Estimated by a model fitted to DFT

With surrogate r²SCAN+rVV10, we obtain for TaN(11$\bar{2}$0) (ε-TaN type) with a Ce(001) overlayer (remark: this method has passed no lab check, and failed one on pairs that react) a work of separation of 3.03 J/m².
Calculations on a Nb(110)/rhombohedral LaAlO$_3$(0001) stack with surrogate r²SCAN+rVV10 (remark: this method failed a lab check: work of separation) yield a work of separation of 1.51 J/m².
With surrogate r²SCAN+rVV10, we obtain for an In(101)/NbAs(001) stack a work of separation of 2.91 J/m².
Calculations on a NiAs(10$\bar{1}$0)/Bi$_2$TeO$_5$(100) stack with surrogate r²SCAN+rVV10 (remark: this method failed a lab check: work of separation) yield a work of separation of 0.35 J/m².
With surrogate r²SCAN+rVV10, we obtain for a Pd$_4$Se(110)/Ra(100) stack a work of separation of 2.82 J/m².
With surrogate r²SCAN+rVV10, we obtain for a Ba$_5$Ta$_4$O$_{15}$(0001)/TiS$_2$(0001) stack a work of separation of 0.45 J/m².
Calculations on Immm Ti3B4(001) on P63/mmc Ti2AlN(10-10) with surrogate r²SCAN+rVV10 yield a work of separation of 2.63 J/m².
Calculations on a Fe$_3$O$_4$(111)/MgB$_2$(0001) stack with surrogate r²SCAN+rVV10 yield a work of separation of 3.63 J/m².
With surrogate r²SCAN+rVV10, we obtain for an Ag$_2$SiS$_3$(10$\bar{1}$)/ThO$_2$(111) stack a work of separation of 0.48 J/m².
With surrogate r²SCAN+rVV10, we obtain for a Zr(0001)/Al(100) stack a work of separation of 3.56 J/m².
Calculations on a ScSe(100)/NiMnSb(110) stack with surrogate r²SCAN+rVV10 yield a work of separation of 1.33 J/m².
Calculations on Fd-3m LaRh2(110) on I4/m Hf5Te4(100) with surrogate r²SCAN+rVV10 yield a work of separation of 2.03 J/m².
Calculations on Fm-3m TaN(100) on Cmcm ZrGe2(010) with surrogate r²SCAN+rVV10 yield a work of separation of 2.73 J/m².
Calculations on P4/mmm TiAl(110) on Pnma SrNbO3(010) with surrogate r²SCAN+rVV10 yield a work of separation of 2.77 J/m².
Calculations on a WB$_2$(0001)/TaN(10$\bar{1}$1) [P$\bar{6}$m2] stack with surrogate r²SCAN+rVV10 yield a work of separation of 4.88 J/m².
With surrogate r²SCAN+rVV10, we obtain for Pm-3m PdCu3(100) on Fm-3m Au(111) a work of separation of 3.17 J/m².
Calculations on a LaZn(111)/PdSb$_2$(111) stack with surrogate r²SCAN+rVV10 yield a work of separation of 2.91 J/m².
Calculations on a V$_3$B$_4$(001)/TaB(001) stack with surrogate r²SCAN+rVV10 yield a work of separation of 5.53 J/m².
Calculations on P63/mmc Pr(0001) on R-3c CaCO3(0001) with surrogate r²SCAN+rVV10 (remark: this method failed a lab check: work of separation) yield a work of separation of 0.97 J/m².
Calculations on Fm-3m Cu(110) on Pm-3m HoMg(110) with surrogate r²SCAN+rVV10 yield a work of separation of 2.88 J/m².
Calculations on a FeAl$_6$(001)/HfB$_2$(10$\bar{1}$1) stack with surrogate r²SCAN+rVV10 yield a work of separation of 2.88 J/m².
Calculations on a ScNi$_2$(110)/GaAs(110) stack with surrogate r²SCAN+rVV10 (remark: this method failed a lab check: work of separation) yield a work of separation of 2.55 J/m².
With surrogate r²SCAN+rVV10, we obtain for C2/c BiVO4(11-1) on P4bm Ba2TiSi2O8(110) a work of separation of 1.45 J/m².
Calculations on a CaAg(001)/NbGa$_3$(112) stack with surrogate r²SCAN+rVV10 yield a work of separation of 1.9 J/m².